ML estimates for materials that may not exist (not calculations):

ML-r²SCAN on a learned potential's paths predicts that In(i) diffusion in indium carbide (In5C3) [Pma2, orthorhombic] (path: the easiest) has a migration barrier of 0.35 eV. ML-HSE06 on a learned potential's paths predicts that calcium vacancy (V(Ca)) diffusion in Ca2OSe [Pnma, orthorhombic] (ion charge: 2, path: the easiest) has a migration barrier of 0.84 eV.